Machine-learning estimates, not calculations

1. 4H-carborundum, potassium–phosphorus defect pair (K(i)–P(Si)): ML-estimated HSE06 binding energy (positive if they attract) (between neutral defects) 0.26 eV
2. h-boron nitride, oxygen–lithium defect pair (O(N)–Li(B)): estimated HSE06 binding energy (positive if they attract) (Fermi level at the conduction band's bottom) 3.63 eV
3. monoclinic zirconium(IV) oxide, scandium–copper defect pair (Sc(Zr)–Cu(Zr)): ML-predicted HSE06 binding energy (positive if they attract) (Cu_Zr(-2) + Sc_Zr(-1) → Cu_Zr–Sc_Zr(-3)) -0.14 eV
4. polar orthorhombic hafnium(IV) oxide [Pca2_1], rhenium–fluorine defect pair (Re(Hf)–F(O)): ML-predicted HSE06 binding energy (positive if they attract) (F_O(+1) + Re_Hf(-1) → F_O–Re_Hf(0)) 0.26 eV
5. α-quartz silicon(IV) oxide [P3_221], sodium–copper defect pair (Na(i)–Cu(i)): surrogate HSE06 binding energy (positive if they attract) (Cu_i(+1) + Na_i(+1) → Cu_i–Na_i(+2)) -0.97 eV
6. theta-aluminum(III) oxide, sodium–iodine defect pair (Na(i)–I(O)): ML-estimated HSE06 binding energy (positive if they attract) (between neutral defects) 1.95 eV
7. zinc-blende aluminium arsenide [F-43m], rhenium–aluminum defect pair (Re(Al)–Al(As)): estimated HSE06 binding energy (positive if they attract) (Al_As(-1) + Re_Al(+1) → Al_As–Re_Al(0)) 1.76 eV
8. bixbyite In2O3 [Ia-3], Ag on In's site next to Se on O's site: ML-HSE06 binding energy (positive if they attract) (Ag_In(-2) + Se_O(+2) → Ag_In–Se_O(0)) 2.46 eV
9. zinc-blende cadmium(II) telluride [F-43m], phosphorus–sodium defect pair (P(Te)–Na(Cd)): estimated HSE06 binding energy (positive if they attract) (Fermi level at the valence band's top) 0.8 eV
10. monoclinic gallium sesquioxide, cobalt–sulfur defect pair (Co(i)–S(O)): surrogate HSE06 binding energy (positive if they attract) (Fermi level at the conduction band's bottom) -0.05 eV
11. HfZrO4 (hafnium zirconate) [Pc], hydrogen–zinc defect pair (H(i)–Zn(Zr)), ordered alloy phase: estimated HSE06 binding energy (positive if they attract) (Zn_Zr(+1) + H_i(+1) → Zn_Zr–H_i(+2)) 0.47 eV
12. wurtzite gallium mononitride, molybdenum–cadmium defect pair (Mo(Ga)–Cd(Ga)): estimated HSE06 binding energy (positive if they attract) (Cd_Ga(-1) + Mo_Ga(+3) → Cd_Ga–Mo_Ga(+2)) 1.43 eV